Estimated by a model fitted to DFT

* Pd(111)/SrPd₅(101̄0) interface: estimated r2SCAN+rVV10 work of separation 2.93 J/m²